Throughout this document, values are a machine-learned model's estimates of what the named functional would produce, not calculations or measurements. Some random noise has been added.

For the Nb/Si(110) interface with one Zr atom in an interstitial position (remark: an idealized interface), we find the ML-r2SCAN interfacial segregation energy (energy at the preferred interface site, taking the semiconductor interior as zero) to be -2.7 eV.
In this work, the interface segregation energy for the HfN/Ge(110) heterointerface hosting Al on a host lattice site (remark: an idealized interface) at the ML-r2SCAN level is 0.40 eV.
In this work, the interface segregation energy for Be on the Si sublattice at the interface of Be on SiGe(001) (remark: an idealized interface) at the ML-r2SCAN level is -0.9 eV.
Note on a substitutional N atom at the buried interface of Cd-covered Si(111) (remark: an idealized interface): solute segregation energy (energy with the dopant at its preferred interface site less that with it in the semiconductor) with ML-r2SCAN is -1.34 eV.
We consider the Zn-on-Si substitution placed at the V3Ge-on-SiGe(001) interface (remark: an idealized interface), for which the ML-r2SCAN dopant segregation energy (best interface site relative to the semiconductor interior, negative if the interface is preferred) is about -0.8 eV.
The ML-r2SCAN data give the segregation energy (best interface site versus semiconductor bulk, negative values favour pile-up) for the Al_i defect located at the Si(111)/ZrGe boundary (remark: an idealized interface) as -2.4 eV.
ML-r2SCAN puts the interface segregation energy (referenced to the dopant inside the semiconductor, negative if the best interface site attracts it) for the Si_Ge substitutional defect where amorphous Ho0.7Si0.3O1.41N0.16 meets Ge(001) (remark: an idealized interface; a learned potential made the glass) at -1.71 eV.
